At the ML-r2SCAN with spin–orbit coupling level, LiIn2O3Br in Cm shows a spin-splitting coefficient α for conduction electrons of 0.0786 eV Å.
At the ML-r2SCAN with spin–orbit coupling level, CaN₂Th in No. 62 shows a spin-splitting coefficient α for conduction electrons of 0.0000 eV Å.